Estimates, from a fitted model

ML-estimated bulk modulus [GPa]:
NaV3Co3IO15 | 71
NdRuGe2 | 113
GaLiMnO4 | 129
Ge4P3 | 49.5
Ga0.7Mn0.3 | 88
Co0.9Ni0.1Te1.77 | 75
Li4O6Zn2Zr | 105
Bi2CuSe3.97S0.03O12 | 37.3
NSb2 | 47.5
Nd2O7Pd2 | 179
FeRb3S3 | 20.6
Ga2Nb2Pd | 174
Mo2S8Zr | 25.5
Mg2N | 84
Ni2Mo3B0.89N0.11 | 297
AgBa2CaF7 | 64
Ca2FeH6 (space group Fm-3m, cubic) | 62
BaBr4Mg | 23.1
CNi2P2Y | 159
BiLa4LiMo4O16 | 124
Cr2Fe3H6NaS14 | 30.1
Cu12Hf3Si4Yb2 | 131
Dy0.59Y0.41MnO3 | 165
B2I5Sn (space group I4/mcm, tetragonal) | 14.5